Estimates, from a fitted model

Each compound, then its ML-estimated elastic constant C12 [GPa]
Ta0.9Re0.1, 161
Yb5Zn17Fe4P6, 51
Fe0.1Ni3.9, 151
Hf2Ga2FeMo4O20, 74